Machine-learning estimates, not calculations

HfZrO$_4$ (Pc), pair made of substitutional N on the O site and substitutional Re on the Hf site, ordered mixed crystal | estimated HSE06 | complex binding energy ((N$_{\mathrm{O}}$–Re$_{\mathrm{Hf}}$)$^{+8}$ formed from N$_{\mathrm{O}}^{+5}$ + Re$_{\mathrm{Hf}}^{+3}$, positive = bound): -1.52 eV
HfO2 (Pca21), vacancy of O next to interstitial Co | surrogate HSE06 | complex binding energy ((V$_{\mathrm{O}}$–Co$_{\mathrm{i}}$)$^{0}$ formed from V$_{\mathrm{O}}^{0}$ + Co$_{\mathrm{i}}^{0}$, positive = bound): 0.99 eV
monoclinic ZrO2 (P21/c), interstitial C next to interstitial O | surrogate HSE06 | complex binding energy (n-type limit, E$_F$ = E$_c$, positive = bound): -0.3 eV
hexagonal BN, pair made of substitutional Sb on the B site and substitutional Ti on the B site | surrogate HSE06 (remark: shallow levels aren't counted) | (0/−1) thermodynamic transition level above the valence band edge: 4.34 eV
alpha-Al$_2$O$_3$, pair made of substitutional C on the O site and substitutional Cd on the Al site | ML-predicted HSE06 (remark: shallow levels aren't counted) | (+3/+2) thermodynamic transition level above the valence band edge: 2.44 eV
ceria (CeO$_2$) (Fm-3m), pair made of substitutional P on the Ce site and an interstitial Be atom | surrogate HSE06 (remark: shallow levels aren't counted) | (+1/−1) thermodynamic transition level above the valence band edge: 2.98 eV
wurtzite GaN, pair made of substitutional O on the N site and substitutional Ti on the Ga site | ML-predicted HSE06 | complex binding energy (neutral pair from neutral constituents, positive = bound): 0.24 eV
periclase (MgO), pair made of substitutional Al on the Mg site and substitutional Ti on the Mg site | ML-HSE06 (remark: shallow levels aren't counted) | (+2/+1) thermodynamic transition level below the conduction band edge: 2.03 eV
wurtzite ZnO (P6$_3$mc), pair made of substitutional F on the O site and substitutional Ti on the Zn site | ML-HSE06 | complex binding energy (neutral pair from neutral constituents, positive = bound): -0.71 eV
wurtzite AlN, pair made of substitutional Ga on the Al site and substitutional Sr on the Al site | estimated HSE06 | complex binding energy (neutral pair from neutral constituents, positive = bound): 0.07 eV
alpha-quartz SiO$_2$ (P3$_2$21), pair made of substitutional C on the O site and substitutional Ca on the Si site | ML-estimated HSE06 | complex binding energy ((C$_{\mathrm{O}}$–Ca$_{\mathrm{Si}}$)$^{-3}$ formed from C$_{\mathrm{O}}^{-1}$ + Ca$_{\mathrm{Si}}^{-2}$, positive = bound): -1.5 eV
InGaZnO$_4$ (P2/m), pair made of a Zn antisite on the Ga site and an interstitial N atom, ordered mixed crystal | ML-estimated HSE06 | complex binding energy (p-type limit, E$_F$ = E$_v$, positive = bound): 1.17 eV
β-Si$_3$N$_4$, pair made of substitutional Be on the Si site and substitutional Sc on the Si site | surrogate HSE06 | complex binding energy ((Be$_{\mathrm{Si}}$–Sc$_{\mathrm{Si}}$)$^{-3}$ formed from Be$_{\mathrm{Si}}^{-2}$ + Sc$_{\mathrm{Si}}^{-1}$, positive = bound): -1.14 eV
diamond cubic Si (Fd-3m), pair made of an In substitutional and a Sc substitutional | ML-estimated HSE06 (remark: shallow levels aren't counted) | (0/−1) thermodynamic transition level below the conduction band edge: 0.26 eV
3C-SiC (F-43m), B on Si's site next to Ge on Si's site | ML-HSE06 (remark: shallow levels aren't counted) | (0/−1) thermodynamic transition level above the valence band edge: 0.4 eV
GaAs (F-43m), interstitial Nb diffusion, zinc-blende, 3+ charge state | ML-HSE06 | migration barrier: 1.7 eV
Ge-I, pair made of an Ag substitutional and a C substitutional | estimated HSE06 (remark: shallow levels aren't counted) | (−1/−2) thermodynamic transition level above the valence band edge: 0.55 eV
AlAs (F-43m), V$_{\mathrm{Al}}$-mediated Re$_{\mathrm{Al}}$ diffusion, zinc-blende, 1- charge state | ML-predicted r²SCAN | migration barrier: 2.36 eV
rhombohedral perovskite LaAlO$_3$, pair made of substitutional C on the O site and substitutional Sr on the Al site | ML-estimated HSE06 | complex binding energy ((C$_{\mathrm{O}}$–Sr$_{\mathrm{Al}}$)$^{+3}$ formed from C$_{\mathrm{O}}^{+4}$ + Sr$_{\mathrm{Al}}^{-1}$, positive = bound): 1.93 eV